LaCu2O4 [P-1] | ML-r2SCAN and HSE06 | static dielectric constant ε_0: 13.4
Mg2Si2Sb3P [C2] | ML-r2SCANh | static dielectric constant ε_0: 11.4
PbSnO3 [Pbam] | ML-r2SCANh | static dielectric constant ε_0: 43.8
K2Cd(SeS3)2 [R-3m] | ML-DFT-r2SCAN | static dielectric constant ε_0: 10.7